Neural-network predictions for materials that may not exist

Calculations on Ti₆Ge₅ (010) (Ibam) deposited on LaH₂ (111) (Fm-3m) with ML-r2SCAN+rVV10 yield a ΔΦ (Ti₆Ge₅ relative to LaH₂) of 1.63 eV.
Calculations on Hf₂Pd₃Pt [#99] with ML-r2SCAN yield an interband part of Im ε(ω) at a photon energy of 1.5 eV of 12.8.
Calculations on Ni2BAlS5 [P63mc] with ML-r2SCAN yield an energetic preference for ferromagnetism over the lowest-lying alternative ordering of -93 meV per magnetic atom.
With ML-r2SCAN+rVV10, we obtain for AuSn (10-10) (P6₃/mmc) deposited on Cu (110) (Fm-3m), coincidence cell 2 a ΔΦ (AuSn relative to Cu) of -0.18 eV.
Calculations on VMnBi₂ [#58] with ML-r2SCAN yield a crystal binding energy relative to isolated atoms of 3.13 eV per atom.
With ML-r2SCAN+rVV10 and r2SCAN, we obtain for ordered K₁.₅Na₁.₅Bi [#7] an effective e33 along the optimum direction of 0.13 C/m2.
With ML-r2SCAN, we obtain for ordered Hf₂CoAs₀.₅Sb₀.₅ [#63] an average interband ε₂ between 800 and 2500 nm of 31.7.
Calculations on Ta₃Ga [#221] with ML-r2SCAN yield a total magnetic moment per atom of 0.000 μB per atom.
With ML-r2SCAN+U, we obtain for SrMnCoF₆ [#163] an elastic stiffness constant C44 of 33.4 GPa.
Calculations on Ca₆Zn₂Ag₁₀Au₃ [#44] with ML-r2SCAN yield an optical dielectric constant (real part, 633 nm) of -13.0.
Calculations on In₄Zn₅Ge₂ [#12] with ML-r2SCAN yield an interband part of Im ε(ω) at a photon energy of 2 eV of 30.9.
Calculations on Sr₂CoInS₅ [#36] with ML-r2SCAN with spin–orbit coupling yield a r2SCAN band gap with spin-orbit coupling of 0.61 eV.
With ML-r2SCAN, we obtain for CaCdBAlO₅ [#19] a total magnetic moment per atom of 0.000 μB per atom.
Calculations on Si14H12N2O2 [P21/c] with ML-r2SCAN+rVV10 shifted to the HSE06 gap yield a long-wavelength refractive index of 2.27.
Calculations on TbNb4Al4C3 [Fd-3m] with ML-r2SCAN yield a bulk modulus (K) of 173 GPa.
With ML-r2SCAN, we obtain for spinel Li₂MoO₄ (T = 300 K) a wave-like tunneling share of κL in percent of 18.3.